Estimates for ideal, clean interfaces

## orthorhombic KO(010) grown on rock-salt NiO(100)
ML-r2SCAN+rVV10 results
work of separation: 0.6 J/m²

## orthorhombic IrGe(001) grown on tetragonal Cr5B3(001)
ML-r2SCAN+rVV10 results
work of separation: 4.5 J/m²

## C15 YRh2(111) grown on monoclinic NbSb2(10-1)
ML-r2SCAN+rVV10 results
work of separation: 2.6 J/m²

## Im-3m Ta(110) on Aem2 Bi2TeO5(100)
ML-r2SCAN+rVV10 results
remark: this method failed a lab check: work of separation
work of separation: 3.6 J/m²